Properties predicted by machine learning for known or invented materials

- RbPbIO$_6$ (space group P6$_3$22, #182), neutral oxygen vacancy (VO), O-rich: ML-r2SCANh formation energy 1.34 eV
- Ca$_7$Mg$_2$Sb$_2$Te$_6$ (space group P$\bar{3}$m1, #164), neutral tellurium vacancy (VTe), Te-rich: ML-r2SCAN+rVV10 formation energy 4.57 eV